Estimates for ideal, clean interfaces

[estimated r²SCAN+rVV10] Ni3S2 (10-11) on top of Cu3NbSe4 (100) (remark: this method failed a lab check: work of separation): W_sep = 1.2 J/m^2
[estimated r²SCAN+rVV10] HfC (100) on top of V3Ge (110): W_sep = 3.6 J/m^2
[estimated r²SCAN+rVV10] VTc (111) on top of YOF (01-12) (remark: this method failed a lab check: work of separation): W_sep = 1.3 J/m^2
[estimated r²SCAN+rVV10] PtSb (10-11) on top of Pt (111): W_sep = 2.8 J/m^2
[estimated r²SCAN+rVV10] TaP (101) on top of Nb4O5 (201): W_sep = 2.5 J/m^2
[estimated r²SCAN+rVV10] I4/mcm Fe2B(211) on Fm-3m LaMg3(100): W_sep = 2.5 J/m^2
[estimated r²SCAN+rVV10] Mg (0001) on top of GaP (100) (remark: this method failed a lab check: work of separation): W_sep = 1.6 J/m^2
[estimated r²SCAN+rVV10] Ag2BaS2 (10-11) on top of SrAgP (10-10): W_sep = 0.9 J/m^2
[estimated r²SCAN+rVV10] Fm-3m Pt(111) on P63mc ZnS(0001)A [4H polytype] (remark: this method failed a lab check: work of separation): W_sep = 2.2 J/m^2
[estimated r²SCAN+rVV10] Im-3m Li(111) on R-3m KLaS2(10-14) (remark: this method failed a lab check: work of separation): W_sep = 0.6 J/m^2
[estimated r²SCAN+rVV10] P-31c Ti3O(10-10) on P-421m BaTe3(100) (remark: this method failed a lab check: work of separation): W_sep = 2.8 J/m^2
[estimated r²SCAN+rVV10] Fm-3m ScB12(110) on Pca21 ZrO2(100) (remark: this method failed a lab check: work of separation): W_sep = 2.6 J/m^2
[estimated r²SCAN+rVV10] Ca (110) on top of Pd2Ge (10-10): W_sep = 2.7 J/m^2
[estimated r²SCAN+rVV10] P63/mcm Ti5Si3(10-10) on F-43m CdS(110) (remark: this method failed a lab check: work of separation): W_sep = 2.5 J/m^2
[estimated r²SCAN+rVV10] P63/mmc La(0001) on P-6m2 WC(10-11): W_sep = 3.1 J/m^2
[estimated r²SCAN+rVV10] YSF (0001) on top of BaBr2 (100): W_sep = 0.6 J/m^2